Surrogate-model predictions

crystal, theory, remark, work of separation [J/m²]
ScNi2(111)/lithium selenide (111), ML-r2SCAN+rVV10, this method failed a lab check: work of separation, 1.11
SrSn(010)/NdMg2(111), ML-r2SCAN+rVV10, -, 1
titanium disilicide (021) (Cmcm)/tantalum arsenide (101), ML-r2SCAN+rVV10, -, 2.75
Co2Al9(101)/ruthenium(0001), ML-r2SCAN+rVV10, -, 4.23
Pm-3n V3Ge(100) on P42/mnm MoO2(100), ML-r2SCAN+rVV10, -, 3.19
ThRh3(100)/sodium bromide (110), ML-r2SCAN+rVV10, this method failed a lab check: work of separation, 0.84
palladium(111)/calcium(100), ML-r2SCAN+rVV10, -, 3.19
P42/mnm MgH2(100) on Pnma SrH2(100), ML-r2SCAN+rVV10, -, 0.73